To the reader: each result here is what a machine-learned model estimates the named functional would give, not a calculation or measurement. Some random noise has been added.

Next is a defect pair of a Ca-for-Ge substitution and a Nb-for-Ge substitution in zinc-blende SiGe (an ordered alloy), where estimated HSE puts the E_bind for neutral defects (isolated defects minus complex) at 1.8 eV.
What does estimated HSE give for the pairing energy (neutral pair from neutral constituents, energy released on pairing) of a nearest-neighbor Ag_i–Ti_i pair in diamond-cubic Ge (Fd-3m, no. 227)? 0.82 eV.
For a vacancy of Si next to Na on Si's site in diamond cubic Si (Fd-3m), the binding energy (positive if they attract) (between neutral defects) at the estimated HSE level of theory is 3.0 eV.
System: the Co–Ni complex (CoGe–NiSi) in zincblende Si0.5Ge0.5 (alloy with ordered site occupancy); functional: estimated HSE; binding energy (positive if they attract) (between neutral defects): 0.34 eV.
Going by estimated HSE, the overall binding energy for a vacancy decorated with two P and one C on adjacent substitutional sites in diamond-cubic Ge (Fd-3m) (remark: all defects neutral) should be 3.0 eV.
The estimated HSE value of the interstitial trapping energy (energy before capture minus energy after, neutral charge states throughout) for α-Ge containing one iron atom in an interstitial position attached to the vacancy-centred N3V cluster is about 1.80 eV.
Checked the estimated HSE complex binding energy (neutral pair from neutral constituents, isolated defects minus complex) for Ga on Ge's site next to interstitial Mn in zinc-blende SiGe (F-43m, an ordered alloy) and got 1.05 eV.
Modelling the Na interstitial complexed with substitutional Cu on the Ge site in zinc blende SiGe (ordered alloy structure) with estimated HSE, one finds that the complex binding energy (neutral defects, isolated defects minus complex) is 1.40 eV.
In the estimated HSE description of a pair made of interstitial Li and interstitial Ta in α-Ge, the association energy (neutral pair from neutral constituents, isolated defects minus complex) is about 1.0 eV.
The interstitial-to-cluster binding energy for diamond cubic silicon (Fd-3m) containing an interstitial niobium atom attached to the Te4V complex (remark: all defects neutral), according to estimated HSE, is 0.3 eV.
Within the estimated HSE approximation, the incremental interstitial binding energy for an interstitial zinc atom bound to a complex of one vacancy and three Si on adjoining lattice sites in Ge (remark: all defects neutral) takes the value 4.9 eV.
[estimated HSE] The full dissociation energy (cost of separating the cluster into a vacancy and individual dopants, all neutral) for the B2V complex in diamond cubic Si (Fd-3m) is 1.7 eV.
For the binding energy (positive if they attract) (between neutral defects) of a Ru_{i}-Pd_{i} pair in zinc blende SiGe (F-43m, ordered mixed crystal), estimated HSE yields 0.7 eV.
Q: What is the estimated HSE binding energy (positive = bound) for neutral pair from neutral constituents for Ba at a substitutional site next to the Nb interstitial in Ge? A: 2.2 eV.
For reference, the estimated HSE pairing energy for neutral pair from neutral constituents (isolated defects minus complex) for the aluminum–palladium complex (Al_{i}–Pd_{Ge}) in zinc-blende SiGe (chemically ordered alloy) is 2.7 eV.
Using estimated HSE, we find that the E_bind (positive means attraction) for neutral pair from neutral constituents for a defect pair of interstitial S and F at the Ge position in zinc-blende Si0.5Ge0.5 (modeled as an ordered alloy) is 3.49 eV.
